Estimated by a model fitted to DFT

Compound  Method  Remark  Work of separation [J/m²]
Pm-3m TiRu(111) on P42/mnm FeGa3(111)  ML-r2SCAN+rVV10  this method failed a lab check: work of separation  4.24
P-6m2 ZrTe(10-10) on P63/mcm Sc5Si3(10-10)  ML-r2SCAN+rVV10  -  1.59
rhombohedral Al₄C₃(0001) deposited on tetragonal YPO₄(110)  ML-r2SCAN+rVV10  -  1
monoclinic HfZrO₄(001) [ferroelectric hafnia (100)] deposited on rhombohedral Ge₄As₂Te₇(0001)  ML-r2SCAN+rVV10  -  0.44
cubic Cs₂SnCl₆(110) deposited on 1:2 ordered perovskite Ba₃MgNb₂O₉(112̄0)  ML-r2SCAN+rVV10  -  0.61
Pm-3m SrMg(111) on C2/c Ta6S(001)  ML-r2SCAN+rVV10  -  2.36
cubic YPd₃(100) deposited on trigonal La₂O₃(0001)  ML-r2SCAN+rVV10  this method failed a lab check: work of separation  1.25
tetragonal AlInAs₂(100) [zincblende (110)] deposited on cubic Cs₂SnCl₆(110)  ML-r2SCAN+rVV10  -  0.27
hexagonal MnSb(101̄0) deposited on monoclinic Ta₂O₅(110)  ML-r2SCAN+rVV10  this method failed a lab check: work of separation  0.52
La(111) on HfSi2(101) (C49 structure)  ML-r2SCAN+rVV10  this method has passed no lab check, and failed one on pairs that react  2.7
orthorhombic Y₃Ge₄(001) deposited on fcc Ag(100)  ML-r2SCAN+rVV10  -  1.63
fcc Pt(110) deposited on rhombohedral RbLuSe₂(112̄0)  ML-r2SCAN+rVV10  this method failed a lab check: work of separation  1.73
C15 YRh₂(111) deposited on cubic LuS(100)  ML-r2SCAN+rVV10  -  2.04
fluorite-type NiSi₂(110) deposited on tetragonal Pt₃Ge(101)  ML-r2SCAN+rVV10  -  3.24
cubic Ir(111) deposited on cubic MgPd(111)  ML-r2SCAN+rVV10  -  3.53
Pnma Ru2Si(001) on Fm-3m ScSb(100)  ML-r2SCAN+rVV10  -  2.15
monoclinic Ta₂Te₃(201̄) deposited on tetragonal HfSiS(001)  ML-r2SCAN+rVV10  -  0.33
β-W(110) deposited on cubic K₂SnCl₆(110)  ML-r2SCAN+rVV10  this method failed a lab check: work of separation  1.47
Cu(001)/RhSi(110) stack  ML-r2SCAN+rVV10  this method has passed no lab check, and failed one on pairs that react  2.94
I4/mmm TiGa3(101) on Pnma GdScO3(110)  ML-r2SCAN+rVV10  this method failed a lab check: work of separation  1.45
Cu(111)/C49-structured TiSi₂(010) stack  ML-r2SCAN+rVV10  this method has passed no lab check, and failed one on pairs that react  3.13
cubic BaF₂(110) deposited on chalcopyrite AgGaTe₂(101)  ML-r2SCAN+rVV10  -  0.39
trigonal Ti₆O(101̄0) deposited on orthorhombic CsCuO(100)  ML-r2SCAN+rVV10  this method failed a lab check: work of separation  2.07
Cu(001)/Li₂CO₃(001) stack  ML-r2SCAN+rVV10  this method failed a lab check: a work of adhesion's change between two substrates  0.48
Zn(0001)/CaZrO₃(001) stack  ML-r2SCAN+rVV10  this method failed a lab check: a work of adhesion's change between two substrates  0.79
orthorhombic TlI(010) deposited on hexagonal BeO(101̄0)  ML-r2SCAN+rVV10  -  0.46
TaN(101̄0) [P6̄2m] deposited on bcc Mo(110)  ML-r2SCAN+rVV10  -  4.7
fcc Pt(110) deposited on hexagonal CaIn₂P₂(0001)  ML-r2SCAN+rVV10  this method failed a lab check: work of separation  3.23
cubic ZrB₁₂(100) deposited on cubic HoTl(110)  ML-r2SCAN+rVV10  -  2.97
tetragonal CoGa₃(111) deposited on orthorhombic TiGe₂(010)  ML-r2SCAN+rVV10  -  2.12
TaN(101̄1) [P6̄m2] deposited on tetragonal Pr₂O₂Te(101)  ML-r2SCAN+rVV10  this method failed a lab check: work of separation  2.06
Pm-3m ScRh3(110) on Pn-3m Ag2O(110)  ML-r2SCAN+rVV10  this method failed a lab check: work of separation  3.96